# Predictions of a model fitted to DFT for real and hypothetical materials (not simulated directly)

[ML-r²SCAN+rVV10 with HSE06 band edges] BiOF(001) [P4/nmm]/Cs2ZrCl6(100) [Fm-3m]: conduction band offset (BiOF relative to Cs2ZrCl6) = -0.99 eV